A machine-learned model estimated all of the following values to approximate the stated functional; they are not calculations or measurements. Some random noise has been added.

For Bi substituting for O adjacent to a Cu interstitial defect in rhombohedral perovskite LaAlO3, the ML-predicted HSE06 complex binding energy for neutral defects (> 0 is attractive) is 3.22 eV.
Turning to LaOBr (001) coated with Cd (0001), with Cl at a dose of 1.2e15 cm^-2 at the boundary (remark: not checked against measurements), the ML-predicted r2SCAN relaxed separation work (lower of the values for leaving the impurity on the film or on the substrate) amounts to about 0.03 J m⁻².
ML-predicted r2SCAN segregation energy (minimum dopant energy over interface sites minus its energy within the semiconductor) for Sn occupying one Si site in the interfacial region of W/Si (001) (remark: an idealized interface): -0.66 eV.
The ML-predicted r2SCAN+rVV10 functional places the relaxed work of separation for the Sn (100)-on-LiF (001) interface carrying 2.8 C atoms per square nanometre (remark: this method failed a lab check: a work of adhesion's change between two substrates) at 0.33 J m⁻².
With the ML-predicted r2SCAN functional, the segregation energy (final minus initial energy as the dopant leaves the semiconductor interior for the best interface site) for Ni at an interstitial site at the interface between RuO2 and Si (001) (remark: an idealized interface) works out to -0.82 eV.
The ML-predicted HSE06 data give the binding energy (positive if they attract) (between neutral defects) for the Au_{Al}–Co_{i} complex in aluminum nitride as about 5.1 eV.
System: Ag (001) in contact with Ta-terminated Ta2AlC (0001) across an interface containing C at 13.3 atoms per nm² (remark: this method has passed no lab check, and failed one on pairs that react); functional: ML-predicted r2SCAN+rVV10; relaxed separation energy per unit area: 1.87 J m⁻².
This section concerns a carbon dopant on an arsenic site neighboring a barium dopant on a gallium site in AsGa, whose pairing energy (neutral pair from neutral constituents, isolated defects minus complex) in ML-predicted HSE06 is about 0.83 eV.
The entry for the complex formed by a Ti-site vacancy and substitutional P on the Sr site (V_Ti–P_Sr) in antiferrodistortive O₃SrTi records the ML-predicted HSE06 binding energy of the complex for neutral defects (positive if bound) as 7.1 eV.
System: a pair made of iron at a substitutional site and hydrogen at a substitutional site in diamond (carbon); functional: ML-predicted HSE06; binding energy (positive if bound) for neutral defects: about 4.7 eV.
The interfacial segregation energy that ML-predicted r2SCAN assigns to the Zr_i defect where ZrGa2 (relaxed from COD 1522709) meets Ge (001) (remark: an idealized interface) is about -4.89 eV.
For the binding energy (positive if they attract) (between neutral defects) for a Be–Hf defect pair (Be_{Ge}–Hf_{Ge}) in zinc blende SiGe (ordered alloy structure), the ML-predicted HSE06 value is about 0.54 eV.
